At the ML-DFT (r2SCAN) level, IrRuFeGe (space group F-43m) shows a plasma frequency of 4.21 eV.
According to ML-DFT (r2SCAN), Y2RuFe (space group Cmcm) has a plasma frequency of 2.30 eV.
According to ML-DFT (r2SCAN), Rh7Dy4Ge6 (space group Im-3m) has a plasma frequency of 2.75 eV.
According to ML-DFT (r2SCAN), K2Na5 (space group R-3m) has a plasma frequency of 4.38 eV.
At the ML-DFT (r2SCAN) level, Zn4LaCa (space group Immm) shows a plasma frequency of 4.02 eV.
According to ML-DFT (r2SCAN), Ca5Mg3 (space group P4/mmm) has a plasma frequency of 4.60 eV.
At the ML-DFT (r2SCAN) level, Er3Mg2Ge4Pt2 (space group Aem2) shows a plasma frequency of 3.07 eV.
According to ML-DFT (r2SCAN), Ca2Tm3B12PdRh3 (space group P4mm) has a plasma frequency of 2.86 eV.
According to ML-DFT (r2SCAN), Pt8Ru3OsNb9Ta3 (space group Pmma) has a plasma frequency of 4.07 eV.
At the ML-DFT (r2SCAN) level, V4CoCuS8 (space group F-43m) shows a plasma frequency of 1.13 eV.
At the ML-DFT (r2SCAN) level, Pd27Sn4Nb2Sc6 (space group Pm) shows a plasma frequency of 2.45 eV.
According to ML-DFT (r2SCAN), Al4AuSc5 (space group P4/mmm) has a plasma frequency of 3.13 eV.
According to ML-DFT (r2SCAN), Fe2CoSiNiIr2Pd (space group R32) has a plasma frequency of 3.92 eV.
According to ML-DFT (r2SCAN), Ni9Sc2Ca (space group R-3m) has a plasma frequency of 3.05 eV.
At the ML-r²SCAN, from the Fermi surface level, Ru6ZnHf (space group P6_3/mmc) shows a mean plasma frequency of 4.23 eV.
According to ML-DFT (r2SCAN), Sn3ZnRh2Mg2 (space group Cm) has a plasma frequency of 4.57 eV.
According to ML-DFT (r2SCAN), NiTa4P (space group I422) has a plasma frequency of 3.17 eV.
According to ML-r²SCAN+rVV10, Ni2Cu6CoZn3Ba12 (space group P1) has a plasma frequency of 1.52 eV.
At the ML-DFT (r2SCAN) level, ZnRuMoV (space group Pmmm) shows a plasma frequency of 4.58 eV.
According to ML-DFT (r2SCAN), SnInPd4Y2 (space group P-3m1) has a plasma frequency of 5.10 eV.
According to ML-r²SCAN+rVV10, BaPt4Sb12 (space group Im-3) has a plasma frequency of 3.13 eV.
According to ML-DFT (r2SCAN), RhRuNi (space group Imm2) has a plasma frequency of 5.65 eV.
At the ML-DFT (r2SCAN) level, Ru2PrP2 (space group Pmm2) shows a plasma frequency of 3.54 eV.
At the ML-DFT (r2SCAN) level, Au3Pt12Sb (space group P4/mmm) shows a plasma frequency of 4.16 eV.